* Sr<sub>6</sub>Y<sub>2</sub>Ga<sub>4</sub>O<sub>15</sub> (space group No. 5): ML-r²SCAN rigidity modulus 49 GPa
* C<sub>8</sub>H<sub>14</sub>N<sub>4</sub>O (space group No. 2): ML-r2SCAN+U (remark: without LO-TO splitting) highest-frequency Γ mode without LO–TO splitting 3255 1/cm
* LiCdZnF<sub>6</sub> (space group No. 102), (110) facet: ML-r²SCAN vacuum work function 7.1 eV
* junction between In<sub>0.625</sub>Ga<sub>0.375</sub>As<sub>0.8125</sub>P<sub>0.1875</sub> and Zn<sub>0.4375</sub>Cd<sub>0.3125</sub>Mg<sub>0.25</sub>S<sub>0.125</sub>Te<sub>0.875</sub>, coherently strained to (001)-oriented GaAs: ML-HSE06 with spin–orbit coupling (remark: this method failed a lab check) conduction band lineup (Zn<sub>0.4375</sub>Cd<sub>0.3125</sub>Mg<sub>0.25</sub>S<sub>0.125</sub>Te<sub>0.875</sub> measured from In<sub>0.625</sub>Ga<sub>0.375</sub>As<sub>0.8125</sub>P<sub>0.1875</sub>) 0.7 eV
* TbRhSn (space group P-62m), (11-21) surface: an ML model of the study of adsorption in HSE06+D4 (starting from r2SCAN+rVV10's structures) energy of adsorption of oxygen from D4-corrected HSE06 -1.2 eV
* NiCa<sub>2</sub>(PO<sub>4</sub>)<sub>2</sub> (space group No. 148): ML-HSE optical dielectric constant 2.9
* MgHfN<sub>2</sub> (space group No. 33): ML-HSE06 with spin-orbit coupling where it matters, averaged at 300 K, over all directions HSE06 mean hole effective mass m<sub>h</sub>* 1.7 m_e
* amorphous Na29Si29B27Ti15 oxide: ML-r2SCAN with HSE06's shift (remark: a learned potential made the glass; this method failed a lab check) estimated E<sub>g</sub> (Tauc) 4.6 eV
* VN (100)/single-layer MoSSe (S side down) contact: ML-r2SCAN+rVV10 rigid work of separation 0.7 J m-2
* K(110) on TaN(110) (rock salt structure): ML-r2SCAN+rVV10 (remark: this method failed a lab check) interface separation energy 1.3 J m-2
* CaGa<sub>2</sub>GeN<sub>4</sub> (space group No. 31), temperature: 300: ML-r2SCAN+rVV10 κ<sub>L</sub> (avg., isotopically pure, 300 K, r2SCAN-BTE) 26 W/m-K
* Au3Cu on InP(001): ML-r2SCAN with HSE06 band edges (remark: this method failed a lab check) Schottky barrier Φ<sub>n</sub> 0.5 eV
* Fe<sub>3</sub>Ge/AlGaN<sub>2</sub> (0001) interface: ML-r2SCAN with HSE06 band edges (remark: this method failed a lab check) Schottky barrier Φ<sub>n</sub> 1.9 eV
* YRuPd2Ga4 (space group R-3m): ML-r²SCAN Drude plasma energy ħΩ_p 4.3 eV
* junction between Si<sub>1−x</sub>Ge<sub>x</sub> (x = 0.78125) and Si<sub>1−x</sub>Ge<sub>x</sub> (x = 0.09375), coherently strained to (001)-oriented InP: ML-HSE06 with spin–orbit coupling (remark: this method failed a lab check) conduction band lineup (Si<sub>0.90625</sub>Ge<sub>0.09375</sub> measured from Si<sub>0.21875</sub>Ge<sub>0.78125</sub>) -0.4 eV
* CeThC<sub>2</sub> (space group No. 166), (10-14) facet: ML-r²SCAN vacuum work function 2.6 eV